## monoclinic PtHf2Ge2 (space group C2/m)
ML-r2SCAN results
ρλ figure of merit along the worst transport axis: 30.7 ×10⁻¹⁶ Ω m²

## ZnFe4Cu (space group F-43m)
ML-r2SCAN results
α_s (opaque sample): 35.3 %

## orthorhombic Zn7Fe5Pt (space group Imm2)
ML-r2SCAN results
D(E_F): 0.386 per eV per atom

## monoclinic LiLaC2O6 (space group P2/c)
ML-r2SCAN shifted to the HSE06 gap results
static refractive index n(0): 1.70

## triclinic Ag2Be8MgGeSe4S8 (space group P-1)
ML-r2SCAN+rVV10 shifted to the HSE06 gap results
static refractive index n(0): 2.40

## tetragonal ZnNi9Ta2 (space group P4/mmm)
ML-r2SCAN results
wavelength of the dip in R(λ): 520 nm

## monoclinic Ga6Si2PdRh6 (space group P2/m)
ML-r2SCAN results
longitudinal speed of sound: 5.40 km s⁻¹

## PbGe2Cl11 (space group Ibam)
ML-r2SCAN results
Fermi-level density of states: 0.330 per eV per atom

## tetragonal Al6CuCa (space group P4/mmm)
ML-r2SCAN results
imaginary part of the interband dielectric function at 3 eV: 22.7

## tetragonal Pd2NiAg3 (space group P4/mmm)
ML-r2SCAN results
C33: 160 GPa

## hexagonal Al3NiHf2 (space group P6_3/mmc)
ML-r2SCAN results
ratio of absorption cross-section to particle volume for a small sphere suspended in water at wavelengths of 400 to 700 nm: 13.7 μm²/μm³

## orthorhombic NAlMnO5 (space group Fddd)
ML-r2SCAN+U results
C13: 66 GPa